Machine-learning estimates, not calculations

{"formula": "alpha-Al2O3", "sg": "R-3c", "case": "Na substituting for Al as a nearest neighbour of a single Ti atom replacing Al", "xc": "ML-estimated HSE06", "binding energy (positive if they attract) (Na_Al(-2) + Ti_Al(0) → Na_Al–Ti_Al(-2)) [eV]": 0.2}
{"formula": "monoclinic ZrO2", "sg": "P21/c", "case": "Hf_Zr-Na_Zr complex", "xc": "ML-predicted HSE06", "binding energy in the neutral charge state [eV]": 0.22}
{"formula": "Hf0.5Zr0.5O2 in hafnia's polar orthorhombic form, with Hf and Zr in alternate (001) planes", "case": "nearest-neighbor pair of a Ti atom occupying a Zr site and Ga on the Hf site", "xc": "ML-HSE06", "pair binding energy (Ga_Hf(-1) + Ti_Zr(-2) → Ga_Hf–Ti_Zr(-3)) [eV]": -0.12}
{"formula": "monoclinic HfO2", "case": "nearest-neighbor pair of Li substituting for Hf and F substituting for O", "xc": "ML-estimated HSE06", "binding energy, neutral complex from neutral partners [eV]": 5.34}
{"formula": "alpha-quartz SiO2", "case": "nearest-neighbor pair of substitutional Sr on the Si sublattice and Ga substituting for Si", "xc": "estimated HSE06", "binding energy associated with Ga_Si(0) + Sr_Si(+1) → Ga_Si–Sr_Si(+1) [eV]": 1.9}
{"formula": "4H-SiC", "case": "Ru_C substitution next to a chlorine interstitial", "xc": "ML-predicted HSE06", "energy gain upon Ru_C(0) + Cl_i(-1) → Ru_C–Cl_i(-1) [eV]": 1.2}
{"formula": "β-Ga2O3", "case": "complex of an interstitial Co atom and a single In atom replacing Ga at nearest-neighbour separation", "xc": "ML-estimated HSE06", "association energy for In_Ga(0) + Co_i(+1) → In_Ga–Co_i(+1) [eV]": -0.01}
{"formula": "wurtzite ZnO", "case": "Zn_i interstitial beside Lu on the Zn site", "xc": "estimated HSE06", "Fermi-level-dependent binding energy at mid-gap [eV]": -0.91}